{"compound": "Cu6H6RuPt6", "space_group": "Pmmn", "method": "ML-r2SCAN meta-GGA", "estimated band gap [eV]": 0.00}